Machine-learning estimates, not calculations

α-CaF2(111) covered by cubic Fe(100) by ML-estimated r²SCAN+rVV10 (remark: this method failed a lab check: work of separation) => work per unit area to separate the interface into two free surfaces 0.5 J m⁻²
TaN(10-11) [P-6m2] covered by cubic TiRu(111) by ML-estimated r²SCAN+rVV10 => work per unit area to separate the interface into two free surfaces 4.7 J m⁻²
I-42d CuGaTe2(103) on Immm Na2PtO2(011) by ML-estimated r²SCAN+rVV10 => work per unit area to separate the interface into two free surfaces 0.6 J m⁻²
Fm-3m Pt(110) on Pnma NdScO3(001) by ML-estimated r²SCAN+rVV10 (remark: this method failed a lab check: work of separation) => work per unit area to separate the interface into two free surfaces 2.3 J m⁻²